Estimates, from a fitted model

# ML-estimated room-temperature thermal conductivity [W/(m K)]; ML-estimated energy of formation [eV atom⁻¹]; ML-estimated melting point [K]; ML-estimated incompressibility [GPa]
Cd₀.₄₀₅Pb₀.₃₃₆Ba₀.₂₄₈₆Sr₀.₀₁₀₄F₂ 0.80 -2.84 1112 60
EuNaTi2O6 2.96 -3.25 1873 177
Cd-Sn compound CdSn 63 -0.01 458 45.8
Ag₀.₉₅Cu₀.₀₅BiSeO 0.54 -0.67 1145 75
ordered Rb₀.₅Na₃.₅MgO₃ 2.51 -1.85 1258 52
Ce₃NbTl₃O₁₀ (cerium niobium thallium oxide) 1.40 -2.72 1669 91
HfSSn 22.0 -1.12 1741 120
FeB₅O₈(OH)₂ 6.1 -2.26 1045 108
NdCr₄Sb₁₂ (neodymium chromium antimonide) 2.48 -0.23 1184 73
ordered BeSn₀.₅Ge₀.₅As₀.₅P₁.₅ 14.1 -0.28 1396 81
Al₂H₇C₅SNO₉ 2.42 -1.20 566 23.4
Ag₂PtSe₂ (silver platinum selenide) 0.53 -0.21 1030 69
YPtAs (yttrium platinum arsenide) 8.9 -1.26 1889 121
Zn₂Ge (zinc germanide) 21.4 -0.04 789 71
Zn₂H₂Se₂S₁₁Hg₂ 0.82 -0.26 675 27.3
MgGe₀.₇₅Si₀.₂₅N₂Yb₀.₀₂O₀.₀₃ 11.2 -0.95 1897 164
Sr₃Ca₆Ir₃Ru₂O₁₉ 2.33 -2.32 1759 142
SiS₁.₈₈Se₀.₁₂ 4.03 -0.84 1045 16.7
BaSb3 (C2/m) 1.30 -0.61 1086 31.2
GaH₃ (gallium hydride) 6.0 0.17 233 8.8
GdPdGe (gadolinium palladium germanide) 10.2 -1.00 1725 107
CdSnAs₁.₈P₀.₂ 2.94 -0.15 930 59
Bi₀.₉₉Sb₀.₀₁ (bismuth antimonide) 10.1 0.00 532 33.5
Sr2Ge5N8 7.2 -0.55 1659 127
Ca₂.₉Fe₀.₁Al₂Si₃O₁₂H₀.₂₈ 5.8 -3.37 1894 164
KZnAsO4 2.24 -1.87 1200 39.6
CrTaSe₅ (chromium tantalum selenide) 1.70 -0.70 1233 42.3
Ti₃Cr₉Sb₃P₂ 3.56 -0.42 1605 127
LiBiTe₂ (lithium bismuth telluride) 0.70 -0.54 1005 30.4
ScRuSb (scandium ruthenium antimonide) 14.1 -0.82 1829 129
Ge₀.₉₇Fe₀.₀₁V₀.₀₁Zn₀.₀₀₅CO₃ 5.3 -1.42 711 20.7
Li₂BiTeI₃ 0.406 -0.82 771 16.2